Estimates, from a fitted model

For each compound: ML-estimated thermal conductivity k [W m⁻¹ K⁻¹]; ML-estimated melting point [K]; ML-estimated mean atomic volume [Å³]; ML-estimated highest zone-centre phonon frequency [cm⁻¹]
Sb<sub>0.27</sub>Bi<sub>1.68</sub>Se<sub>0.183</sub>S<sub>2.867</sub> 0.61 966 25.1 311
V0.95P0.05O2 3.1 1630 10.74 860
Au<sub>5</sub>Sm<sub>3</sub>O<sub>12</sub> (Ia-3d, No. 230) 3.7 1669 13.36 644
Ta2PtS6 15 1594 19.25 411
InSb<sub>0.98</sub>As<sub>0.02</sub> 9 807 34.0 189
Tb<sub>2</sub>BaSe<sub>4</sub> 1.3 1838 28.4 201
TmAsPd 2.3 1777 18.75 204
CuAsH<sub>4</sub>FO<sub>5</sub> 2.3 708 9.85 2904
EuAlSb 3.0 1458 28.6 270
SnAlTe<sub>3</sub> 0.67 893 31.8 350
GaSb<sub>0.88</sub>Bi<sub>0.12</sub> 7.3 863 28.8 232
Mg<sub>7</sub>Ag<sub>2</sub>As<sub>4</sub>I<sub>6</sub> 0.9 1050 28.5 313
Tl<sub>3</sub>AsTe<sub>3</sub> 0.37 573 32.5 191
BaEu<sub>0.92</sub>Sm<sub>0.08</sub>F<sub>4</sub>O<sub>0.08</sub> 1.9 1470 17.38 375
CeGeSbSe<sub>2</sub> 1.0 1315 26.9 251
RbTlI2 0.44 724 43.3 91.3
AuNiTm 21 1544 17.73 215
Mn<sub>1.13</sub>Pt<sub>0.5</sub>Ge<sub>0.5</sub> (P6<sub>3</sub>/mmc, No. 194) 6.6 1362 14.67 253
CaKF<sub>3</sub> 4.4 1409 16.75 376
Ag8SiSe6 0.25 1076 21.9 390
Cd<sub>0.61</sub>Sr<sub>0.39</sub>F<sub>2</sub> 2.0 1355 14.48 365
Mg<sub>0.6</sub>Zn<sub>0.4</sub>O 6.8 2150 9.63 589
GaScO<sub>3</sub> 12 2205 10.99 702
Cu3NbS3.77Se0.23 3.4 1399 20.4 434